Calculated results with some random noise added

Interstitial Li diffusion in orthorhombic F3Y (q = +1) was studied in approximate HSE, where its migration barrier (along [0 1 0]) equals 0.88 eV. Within approximate r²SCAN, interstitial Au diffusion in GaP (q = -1) is found to have a migration barrier (in all three dimensions) of 1.02 eV. Within approximate HSE, interstitial Pd diffusion in AsGa (q = 0) is found to have a migration barrier (in all three dimensions) of 0.03 eV. Mn migration by the interstitial mechanism in La2O3 in P-3m1 (hexagonal, charge +3, unpaired electrons: 4) was studied in approximate r²SCAN (remark: The lowest form's or the saddle's largest moves, in the smaller cell and then in HSE06, add up to over 0.8 Å, so HSE06's value is less sure), where its migration barrier (within the (0 0 1) plane) equals 0.89 eV. Cl migration by the interstitial mechanism in MoS2 in P63/mmc (bulk 2H, charge +1) was studied in approximate r²SCAN, where its migration barrier (within the (0 0 1) plane) equals 0.93 eV. Interstitial H diffusion in Mo was studied in approximate r²SCAN, where its migration barrier (in all three dimensions) equals 0.24 eV. Within approximate r²SCAN, migration of the F_O–V_O pair in MgO (q = +1) (remark: At the highest saddle the closed shell isn't the lowest electronic state) is found to have a migration barrier (in all three dimensions) of 3.95 eV. Fe migration by the interstitial mechanism in ZrSiO4 in I41/amd (zircon-type, charge 0, unpaired electrons: 2) was studied in approximate r²SCAN, where its migration barrier (along [0 0 1]) equals 0.36 eV. Interstitial Cl diffusion in corundum Al2O3 (q = -1) was studied in approximate r²SCAN (remark: In r2SCAN a form with the displaced host atom further from the guest, or the host further rearranged, lies up to 0.2 eV below the lowest compact form; The r2SCAN search in 270 sites also met a path whose top is at only about 0.8 eV), where its migration barrier (in all three dimensions) equals 0.98 eV. Within approximate r²SCAN, migration of the O_C–V_C pair in 4H-CSi (q = +2) is found to have a migration barrier (within the (0 0 1) plane) of 4.38 eV. Interstitial Ru diffusion in rutile O2Sn (q = +3, unpaired electrons: 1) was studied in approximate r²SCAN (remark: r2SCAN's barrier changed by -0.32 eV from the smaller supercell to the larger, so it may not be converged in the cell's size; If the spin changes on the way, to 3 unpaired electrons, the barrier in r2SCAN could be as low as 1.95 eV; If the spin changes on the way, to 3 unpaired electrons, the barrier in HSE06 could be as low as 2.03 eV), where its migration barrier (along [1 -1 0]) equals 2.04 eV. Within approximate HSE, interstitial He diffusion in wurtzite BeO (q = 0) is found to have a migration barrier (along [0 0 1]) of 1.49 eV. Within approximate r²SCAN, interstitial Si diffusion in cuprite Cu2O (q = 0) (remark: The search reached its limit of time before it had tried every likely hop, so a lower path is likelier than usual; The lowest form's or the saddle's largest moves, in the smaller cell and then in HSE06, add up to over 0.8 Å, so HSE06's value is less sure) is found to have a migration barrier (in all three dimensions) of 1.91 eV. Within approximate r²SCAN, migration of the Ni_Pt–V_Pt pair in Pt is found to have a migration barrier (in all three dimensions) of 1.18 eV. Interstitial B diffusion in bixbyite In2O3 (q = +3) was studied in approximate r²SCAN, where its migration barrier (in all three dimensions) equals 2.03 eV. Within approximate r²SCAN, interstitial Zn diffusion in ordered zinc blende Si0.5Ge0.5 (q = 0) is found to have a migration barrier (in all three dimensions) of 0.77 eV. Cl migration by the interstitial mechanism in ZrO2 in P42/nmc (tetragonal, charge +1) was studied in approximate r²SCAN (remark: r2SCAN's barrier changed by -1.27 eV from the smaller supercell to the larger, so it may not be converged in the cell's size; With this defect the whole of the smaller supercell can distort from the tetragonal structure, and fall in r2SCAN by 1.2 eV), where its migration barrier (within the (0 0 1) plane) equals 0.78 eV. Within approximate r²SCAN, interstitial Au diffusion in zinc blende BN (q = +1) is found to have a migration barrier (in all three dimensions) of 4.08 eV. Ca migration by the vacancy mechanism in Sc2O3 in Ia-3 (bixbyite, on Sc's site, paired with a vacancy of Sc, charge -4) was studied in approximate r²SCAN (remark: The guest and the vacancy have formal charges of one sign, so they may repel, and be kept together only by the definition), where its migration barrier (in all three dimensions) equals 2.75 eV. Interstitial Si diffusion in diamond-cubic C (q = 0, unpaired electrons: 2) was studied in approximate r²SCAN (remark: If the spin changes on the way, to 0 unpaired electrons, the barrier in r2SCAN could be as low as 4.75 eV; If the spin changes on the way, to 0 unpaired electrons, the barrier in HSE06 could be as low as 4.83 eV, or lower if opposite spins part), where its migration barrier (in all three dimensions) equals 6.88 eV. Within approximate r²SCAN, interstitial Ga diffusion in garnet Al5O12Y3 (q = +3) is found to have a migration barrier (in all three dimensions) of 0.92 eV. Migration of the Si_Hf–V_Hf pair in monoclinic HfO2 (q = -4) was studied in approximate r²SCAN, where its migration barrier (along [1 -1 -1]) equals 4.58 eV. F migration by the interstitial mechanism in SiO2 in P3221 (α-quartz, charge -1) was studied in approximate HSE, where its migration barrier (along [0 0 1]) equals 0.14 eV.